Ca3Ti3Cu12Ru in P4/mmm by ML-r²SCAN → plasma frequency 2.86 eV
Au3BaCd2 in Cmcm, No. 63 by ML-r²SCAN → plasma frequency 3.69 eV
RhZn in P2_1/c, No. 14 by ML-r²SCAN → plasma frequency 4.46 eV
B2Rh2Sr in I4/mmm, No. 139 by ML-r²SCAN → plasma frequency 2.57 eV
BeNi2Si in Pmn2_1, No. 31 by ML-r²SCAN → plasma frequency 5.16 eV
Pd3Pt2Rh in Fmmm, No. 69 by ML-r²SCAN → plasma frequency 6.07 eV
AuCu2Zn3 in Cmmm, No. 65 by ML-r²SCAN → plasma frequency 8.72 eV
Au4Ca2Ga3In in P-4m2, No. 115 by ML-r²SCAN → plasma frequency 5.50 eV
As5Bi13Sn3 in Fddd, No. 70 by ML-r²SCAN → plasma frequency 2.60 eV
Ca6GaGe6S2 in P-3m1, No. 164 by ML-r²SCAN → plasma frequency 2.11 eV
GaHfLuRe in P-6m2, No. 187 by ML-r²SCAN → plasma frequency 4.08 eV
ZnFe3Ag5Ir12Rh3 in Pmma by ML-r²SCAN → plasma frequency 3.27 eV
Pd6RuZn5 in Immm, No. 71 by ML-r²SCAN → plasma frequency 3.30 eV
S4ScY3 in R-3m, No. 166 by ML-r²SCAN → plasma frequency 5.94 eV
As12Co10Cs5CuHf2 in P-62m, No. 189 by ML-r²SCAN → plasma frequency 2.04 eV
Ir2NiRh5 in P1, No. 1 by ML-r²SCAN → plasma frequency 4.59 eV
Be24MnRu9Ti2 in Pmm2, No. 25 by ML-r²SCAN → plasma frequency 2.89 eV
AgAu3Mn2 in P4/mmm, No. 123 by ML-r²SCAN → plasma frequency 5.71 eV
La3NSb2 in Fddd, No. 70 by ML-r2SCAN+rVV10 → plasma frequency 0.36 eV
BaSc6Cu3Au3C4 in P4/mmm by ML-r²SCAN → plasma frequency 3.18 eV
MgGeAsP in R3m by ML-r²SCAN → plasma frequency 1.14 eV
MgSn2Zr in Fm-3m, No. 225 by ML-r²SCAN → plasma frequency 5.64 eV
Li6UPd12 in R-3 by ML-r²SCAN → plasma frequency 2.74 eV
C3Cr4Fe2Ga3 in C2/c, No. 15 by ML-r²SCAN → plasma frequency 1.59 eV
Pd7Sb3 in C2/m, No. 12 by ML-r²SCAN → plasma frequency 3.86 eV
ordered Mg0.375Cd2.625Zr2 in I4/mmm, No. 139 by ML-r²SCAN → plasma frequency 2.46 eV
YbAl2Si2O8 in P-3c1 by ML-r²SCAN → plasma frequency 0.57 eV
HfCoNi4 in F-43m by ML-r²SCAN → plasma frequency 3.03 eV
ZrTi5Ni3Sn in P3 by ML-r²SCAN → plasma frequency 1.78 eV
Ge2MnSc3Se9 in P2_1/m, No. 11 by ML-r2SCAN+rVV10 → plasma frequency 1.19 eV
TbPt2Cu3 in P6/mmm by ML-r²SCAN → plasma frequency 4.78 eV
Ir9Sc8W in C2/m, No. 12 by ML-r²SCAN → plasma frequency 3.39 eV